Estimated by a model fitted to DFT

surrogate HSE06 hybrid DFT gives B on Be's site next to Mo on Be's site in wurtzite BeO (P63mc) (remark: shallow levels aren't counted) a (+1/-1) defect level above the top of the valence band of 6.79 eV.